Estimates for ideal, clean interfaces

crystal, method, remark, work of separation [J/m2]
Ti₂O (0001) [P-3m1]/HgCdTe₂ (100) [P-4m2] [zincblende (110)], ML-estimated r2SCAN+rVV10, this method failed a lab check: work of separation, 2.4